A machine-learned model estimated all of the following values to approximate the stated functional; they are not calculations or measurements. Some random noise has been added.

If you need the interfacial segregation energy (energy at the preferred interface site, taking the semiconductor interior as zero) for an interface between GdSi2 (ThSi2 type) and Ge(001) containing Sb at a site normally held by Ge (remark: an idealized interface), ML-r2SCAN gives -1.24 eV.
ML-HSE06 puts the neutral binding energy (referenced to the two isolated neutral defects, positive if pairing is favoured) for germanium containing Nb substituting for Ge and the Ba_Ge substitutional defect as nearest neighbours at 3.1 eV.
Question: For an extra Hf atom between lattice sites at the buried interface of amorphous Al2Si2O7-covered Ge(001) (remark: an idealized interface; a learned potential made the glass), what is the interface segregation energy (lowest-energy interface site minus semiconductor bulk site) in ML-r2SCAN? Answer: -4.95 eV.
Here the relaxed work of separation (impurity left on the energetically preferred surface) for the Bi(0001)/WO3(001) (monoclinic tungsten trioxide structure) interface after the addition of 9.2e14 atoms/cm² of S (remark: this method failed a lab check: a work of adhesion's change between two substrates) is given by ML-r2SCAN+rVV10 as 0.36 J/m2.
Within ML-r2SCAN+rVV10, the relaxed work of separation for the In(101)/SrMoO3(110) (cubic perovskite structure) stack with H impurities at 2.7e14 cm⁻² between the layers (remark: this method has passed no lab check, and failed one on pairs that react) comes to 0.46 J/m2.
The ML-HSE06 data give the pair dissociation energy (energy needed to split the neutral pair into isolated neutral defects) for the 1NN complex of one W atom in an interstitial position with Ni occupying one Ti site in TiO2 (I41/amd) as about 4.5 eV.
For a system consisting of C occupying one Se site next to a single P atom replacing Se in monolayer WSe2, the ML-HSE06 pair stabilization energy (energy saved by combining two neutral defects into a neutral complex) is 1.2 eV.
Estimated energy of segregation (dopant at the optimal interface site minus dopant in the semiconductor) for the ScSb/Si(001) interface with Na at an interstitial site (remark: an idealized interface) (ML-r2SCAN): -1.6 eV.
Entry for an interface holding 2.9e14 atoms/cm² of C between Fe(110) and Pt-ended PtCoO2(0001) (delafossite structure) (remark: this method has passed no lab check, and failed one on pairs that react): ML-r2SCAN+rVV10 separation energy per unit area (after relaxation, impurity kept on the side that minimizes the energy) = 5.18 J/m2.
